Machine-learning estimates, not calculations

[surrogate r2SCAN+rVV10] tetragonal Ta3B2(110) on a cubic MgSe2(110) substrate (remark: this method failed a lab check: work of separation): separation work = 3.42 J/m²
[surrogate r2SCAN+rVV10] P-31c Ti3O(10-10) on Fm-3m Be2C(111) (remark: this method failed a lab check: work of separation): separation work = 2.27 J/m²